Within ML-HSE06 with spin–orbit coupling, GaAs0.9375P0.0625/Si0.46875Ge0.40625Sn0.125 on Ge(110) (remark: this method failed a lab check) is found to have an electron barrier from the first layer into the second of -0.15 eV.

Within ML-HSE06 with spin–orbit coupling, Ga0.125Al0.875As/Ga0.25Al0.75P, pseudomorphic on GaAs(001) (remark: this method failed a lab check) is found to have an electron barrier from the first layer into the second of -0.38 eV.

Sn0.125Ge0.875/Ga0.6875In0.3125P, pseudomorphic on In0.3125Ga0.6875P(110) was studied in ML-HSE06 with spin–orbit coupling (remark: this method failed a lab check), where its electron barrier from the first layer into the second equals 0.62 eV.

Within ML-HSE06 with spin–orbit coupling, GaSb0.375As0.625/Al0.75Ga0.25As0.0625Sb0.9375, pseudomorphic on GaAs(001) (remark: this method failed a lab check) is found to have an electron barrier from the first layer into the second of -0.08 eV.

Within ML-HSE06 with spin–orbit coupling, Ga0.6875Al0.3125As/Al0.75Ga0.25As0.9375Sb0.0625, pseudomorphic on GaAs(001) (remark: this method failed a lab check) is found to have an electron barrier from the first layer into the second of -0.05 eV.

Within ML-HSE06 with spin–orbit coupling, Ga0.6875In0.3125As/Ge, pseudomorphic on Ge(110) (remark: this method failed a lab check) is found to have an electron barrier from the first layer into the second of 0.20 eV.

AlP0.375Sb0.625/Hg0.6875Cd0.3125S on InP(001) was studied in ML-HSE06 with spin–orbit coupling (remark: this method failed a lab check), where its electron barrier from the first layer into the second equals -1.30 eV.

Al0.6875Ga0.3125As0.5625P0.4375/Al0.5Ga0.5As0.0625P0.9375, pseudomorphic on AlAs0.4375P0.5625(001) was studied in ML-HSE06 with spin–orbit coupling (remark: this method failed a lab check), where its electron barrier from the first layer into the second equals -0.10 eV.

Zn0.5625Cd0.4375Se/Zn0.1875Mg0.8125S0.5625Se0.4375 on InP(001) was studied in ML-HSE06 with spin–orbit coupling (remark: this method failed a lab check), where its electron barrier from the first layer into the second equals 0.86 eV.

Within ML-HSE06 with spin–orbit coupling, In0.5625Al0.1875Ga0.25As0.5P0.5/In0.6875Ga0.3125As0.1875P0.8125 on InP(001) (remark: this method failed a lab check) is found to have an electron barrier from the first layer into the second of -0.10 eV.

In0.1875Ga0.8125As0.0625Sb0.9375/In0.125Ga0.875As0.625Sb0.375, pseudomorphic on ZnTe(001) was studied in ML-HSE06 with spin–orbit coupling (remark: this method failed a lab check), where its electron barrier from the first layer into the second equals -0.39 eV.

Cd0.125Zn0.875Se/Hg0.125Zn0.5625Cd0.1875Mg0.125Se, pseudomorphic on GaAs(001) was studied in ML-HSE06 with spin–orbit coupling (remark: this method failed a lab check), where its electron barrier from the first layer into the second equals -0.35 eV.

Within ML-HSE06 with spin–orbit coupling, Hg0.3125Zn0.6875Se0.375Te0.625/Mg0.625Zn0.375Te, pseudomorphic on MgSe(001) (remark: this method failed a lab check) is found to have an electron barrier from the first layer into the second of 1.03 eV.

Ge/Ga0.6875Al0.3125As, pseudomorphic on Ge0.90625Sn0.09375(110) was studied in ML-HSE06 with spin–orbit coupling (remark: this method failed a lab check), where its electron barrier from the first layer into the second equals 0.27 eV.

Within ML-HSE06 with spin–orbit coupling, Ga0.375Al0.625N/In0.25Al0.625Ga0.125N, pseudomorphic on Mg0.0625Zn0.9375O(0001) (remark: this method failed a lab check) is found to have an electron barrier from the first layer into the second of -0.66 eV.

Within ML-HSE06 with spin–orbit coupling, Al0.5In0.5P/AlSb0.4375As0.5625, pseudomorphic on InP(001) (remark: this method failed a lab check) is found to have an electron barrier from the first layer into the second of 0.28 eV.